Ca4La9Zn2In3O24 (P21), at 300 K
functional: ML-r2SCAN
κ_L (isotopically pure): 1.69 W m⁻¹ K⁻¹

SrCaMnTiO6 (P4mm), at 300 K
functional: ML-r2SCAN+U
κ_L (isotopically pure): 5.7 W m⁻¹ K⁻¹

Ca3Y2UP6 (C2/m), at 300 K
functional: ML-r2SCAN+rVV10
κ_L (isotopically pure): 9.9 W m⁻¹ K⁻¹

K4AlSbO8 (Cmmm), at 300 K
functional: ML-r2SCAN
κ_L (isotopically pure): 3.5 W m⁻¹ K⁻¹

orthorhombic Ru2Si3, temperature: 300
functional: ML-r2SCAN
isotopically pure average lattice thermal conductivity at room temperature (r2SCAN, BTE): 5.5 W m⁻¹ K⁻¹

orthorhombic CoSbSe (Pbca, orthorhombic), for T = 300 K
functional: ML-r2SCAN
κ_L (isotopically pure): 12.3 W m⁻¹ K⁻¹

tetragonal LiKGa2Te4 (I-42m, tetragonal), temperature: 300
functional: ML-r2SCAN+rVV10
isotopically pure average lattice thermal conductivity at room temperature (r2SCAN, BTE): 2.03 W m⁻¹ K⁻¹

AgPS2 (P42/m), at 300 K
functional: ML-r2SCAN
κ_L (isotopically pure): 0.86 W m⁻¹ K⁻¹